Machine-learning estimates, not calculations

When the InTaO4(010) (P2/c)/TaBO4(110) (I41/amd) interface is calculated with ML-r2SCAN+rVV10, the work of separation is 0.7 J/m2.
We ran ML-r2SCAN+rVV10 on the NdGa2(0001) (P6/mmm)/W(110) (Im-3m) interface and found that its work of separation is 3.64 J/m2.
When the Ca2Si(001) (Pnma)/LiTa3O8(110) (C2/c) interface is calculated with ML-r2SCAN+rVV10, the work of separation is 1.54 J/m2.
When Fm-3m Ag(111) on Pm-3m Ni3Ge(110) is calculated with ML-r2SCAN+rVV10, the work of separation is 3.03 J/m2.
When the Co2MnSi(110) (Fm-3m)/ZrGe2(010) (Cmcm) interface is calculated with ML-r2SCAN+rVV10, the work of separation is 3.26 J/m2.
When Fm-3m LaMg3(110) on Fm-3m LiBr(110) is calculated with ML-r2SCAN+rVV10 (remark: this method failed a lab check: work of separation), the work of separation is 0.48 J/m2.
When the BaSnO3(100) (Pm-3m)/FeP2(101) (Pnnm) interface is calculated with ML-r2SCAN+rVV10, the work of separation is 1.62 J/m2.
When the Ti2AlC(0001) (P63/mmc)/VB(001) (Cmcm) interface is calculated with ML-r2SCAN+rVV10, the work of separation is 4.92 J/m2.